Neural-network predictions for known or invented materials:

ML-r2SCAN+rVV10 predicts that Bi1 Ce1 Te1 in #129 has a G-modulus of 33.5 GPa.
ML-r2SCAN+rVV10 predicts that Co1 Ga3 Ge2 Sc3 in #189 has a G-modulus of 77 GPa.
ML-DFT (r2SCAN) predicts that Br16 Cl8 Ge3 in #162 has a G-modulus of 3.60 GPa.
ML-r2SCAN+rVV10 predicts that Bi2 Ca7 O2 Sn1 in #139 has a G-modulus of 38.4 GPa.
ML-DFT (r2SCAN) predicts that Au8 Ba3 La1 Sr10 in #156 has a G-modulus of 9.0 GPa.
ML-DFT (r2SCAN) predicts that RbGa2GeB3O10 in C2/c has a G-modulus of 36.2 GPa.
ML-r2SCAN+rVV10 predicts that C7H8O9PbMo in #2 has a G-modulus of 12.3 GPa.
ML-r2SCAN+U predicts that Mn2 O5 P1 in #58 has a G-modulus of 47.0 GPa.
ML-DFT (r2SCAN) predicts that Al1 C1 Mo1 Y1 in #13 has a G-modulus of 72 GPa.
ML-DFT (r2SCAN) gives Ba2 Br1 F7 Zn2 in #11 a G-modulus of 25.8 GPa.
ML-DFT (r2SCAN) gives As3 Bi1 Sc2 in #115 a G-modulus of 34.5 GPa.
ML-DFT (r2SCAN) predicts that NiIn2 in P-4m2 has a G-modulus of 40.1 GPa.
ML-r2SCAN+rVV10 gives Co1 Rh2 Ru1 in #166 a G-modulus of 149 GPa.
ML-DFT (r2SCAN) predicts that La3RhPt2Te3 in P-62m has a G-modulus of 30.1 GPa.
ML-r2SCAN+U predicts that K1 Na1 O10 Si4 Zn1 in #2 has a G-modulus of 28.3 GPa.
ML-DFT (r2SCAN) predicts that Ni2 Pt2 Si1 Sn1 in #99 has a G-modulus of 56 GPa.
ML-DFT (PBEsol) predicts that Ca2 In1 N1 in #155 has a G-modulus of 22.9 GPa.
ML-r2SCAN+rVV10 gives Nb2 Se8 Zn3 in #55 a G-modulus of 20.1 GPa.
ML-DFT (r2SCAN) gives Be2 Ge3 Si3 Zn2 in #12 a G-modulus of 53 GPa.
ML-DFT (PBEsol) predicts that B3 C3 Mg2 in #193 has a G-modulus of 112 GPa.
ML-DFT (r2SCAN) predicts that As2 S5 Sb3 Y9 in #139 has a G-modulus of 49 GPa.
ML-DFT (r2SCAN) gives Bi1 Mo3 O36 Sc17 in #1 a G-modulus of 70 GPa.
ML-DFT (r2SCAN) gives Lu6 Mo1 O12 in #148 a G-modulus of 74 GPa.
ML-DFT (r2SCAN) predicts that Sc2AlB6 in P6/mmm has a G-modulus of 178 GPa.
ML-DFT (r2SCAN) gives Ta3V4 in R-3 a G-modulus of 57 GPa.
ML-DFT (r2SCAN) predicts that Ge15 Mn1 O48 Sr16 in #225 has a G-modulus of 129 GPa.
ML-DFT (r2SCAN) predicts that Cu2 Mn1 Zn1 in #225 has a G-modulus of 41.0 GPa.
ML-r2SCAN+rVV10 predicts that MgZn4Se5 in I-4 has a G-modulus of 26.1 GPa.
ML-r2SCAN+U predicts that Ba1 Bi3 Fe3 O12 Sn1 in #146 has a G-modulus of 52 GPa.
ML-DFT (r2SCAN) gives Mo3 N2 Ta2 W1 in #99 a G-modulus of 160 GPa.
ML-DFT (r2SCAN) predicts that Mn4GeN7 in Pm has a G-modulus of 54 GPa.
ML-DFT (r2SCAN) gives EuZr6WO16 in P1 a G-modulus of 77 GPa.